The ML-estimated mean atomic volume associated with Fe2B8Ru18O9 (space group P4/mbm) is 11.41 Å³/atom.
The ML-estimated mean atomic volume associated with Mo3Cl4O7 is 18.56 Å³/atom.
The ML-estimated mean atomic volume associated with Pr7Sr2Fe5O20 (space group R-3m) is 13.03 Å³/atom.
The ML-estimated mean atomic volume associated with KMg2BBr2O3 is 21.6 Å³/atom.
The ML-estimated mean atomic volume associated with AlAg9Mo6O24 is 13.44 Å³/atom.
The ML-estimated mean atomic volume associated with CrIrP is 13.01 Å³/atom.
The ML-estimated mean atomic volume associated with LiV2Bi3Se10 (space group P1) is 25.9 Å³/atom.
The ML-estimated mean atomic volume associated with RbCu2Mo2H3O10 is 12.74 Å³/atom.